NbRh on CdSe(000-1) was studied in ML-r²SCAN with HSE06 band edges (remark: this method failed a lab check), where its electron Schottky barrier equals 0.18 eV.